Estimates, from a fitted model

Columns: ML-estimated enthalpy of formation [eV/atom]; ML-estimated atomic volume [Å³]; ML-estimated highest optical mode frequency [THz]; ML-estimated bulk modulus [GPa]; ML-estimated thermal conductivity [W/m·K]
Er₇Pt₃ is -0.92, 25, 5.06, 76, 2.04
SiRh3 is -0.55, 13.3, 10.5, 251, 13.6
Au₂TiGa is -0.42, 16.1, 5.09, 147, 12.8
TeS₂ is 0.00, 26, 11.3, 16.3, 1.79
Hg₂H₁₅As₂Re₃O₂₄ is -1.17, 11.5, 77.5, 25.4, 1.01
BiS₀.₃Se₀.₇I is -0.37, 31, 7.63, 23.3, 0.58
Co0.06Ni0.96O2 is -0.84, 10.3, 20.8, 85, 19.1
ErAs₄HO₁₂ is -1.82, 12.7, 41.8, 68, 3.47
Yb₃AlO₆ is -3.69, 12.4, 22.1, 165, 4.29
Cu₂La₃ is -0.18, 28, 4.43, 38.0, 4.68
YbTa₃AlF₂₁ is -3.57, 14.2, 24.9, 28.8, 1.45
Li₂As₂O₄ is -1.82, 13.1, 24.6, 33.7, 3.17
Li₂ZnCrSnI₆ is -0.82, 32, 9.42, 18.0, 0.500
KIF₂ is -1.95, 23, 11.7, 18.7, 1.29
In₂O [Pa3̄, #205] is -0.88, 19.7, 10.7, 49.7, 8.5
Ge2.7La0.3Bi3O10.5 is -1.72, 14.9, 25.7, 69, 1.62
CeBr4 is -1.88, 33, 5.77, 19.2, 0.93
AlN₂Na₃ [Ia3̄, #206] is -0.60, 13.7, 20.0, 67, 4.27
Sr₅Zr₂ is 0.08, 43, 4.31, 18.1, 4.35
Zr₃P₄ [P6₃/m, #176] is -1.32, 17.7, 11.5, 126, 5.0
Zn2PbO4 is -1.43, 12.3, 18.5, 155, 4.27
SiI₂Cl₆ is -0.77, 31, 18.2, 8.1, 0.85
Cs₄Zn₃FeI₁₂ is -1.14, 42, 5.83, 13.0, 0.499
Cs₃SmSb₄O₁₀ is -2.01, 21, 22.3, 33.3, 0.89